Estimated by a model fitted to DFT

Q: What does surrogate HSE give for a substitutional vanadium impurity adjacent to a substitutional Br impurity in diamond-cubic germanium?
A: The pair binding energy (isolated defects minus complex) for EF at the VBM is 0.88 eV.

Q: What does surrogate HSE06 give for Nb occupying one Hf site in the first coordination shell of Nb on the Hf sublattice in monoclinic HfO2 in P21/c (remark: shallow levels aren't counted)?
A: The distance of the 0/-1 level below the conduction band is 1.24 eV.

Task: estimate the ML-estimated HSE06 result for Pd on the C site next to a Ti atom occupying a Si site in 4H-SiC.
Answer: charge-conserving binding energy for Pd_C(+1) + Ti_Si(0) → Pd_C–Ti_Si(+1) 0.91 eV

Task: estimate the ML-HSE06 result for a complex of N replacing a B atom and interstitial Li in bulk hexagonal BN.
Answer: binding energy (attraction positive) for N_B(0) + Li_i(0) → N_B–Li_i(0) 2.69 eV